{"formula": "TlSH", "sg": "Cmcm", "case": "P on S's site", "xc": "an ML model of the study of a defect (r2SCAN+rVV10, against HSE06's band edges)", "remark": "further charges may be stable", "defect formation energy (DFE) with EF at the center of the band gap, under defect-favoring growth conditions [eV]": 1.3}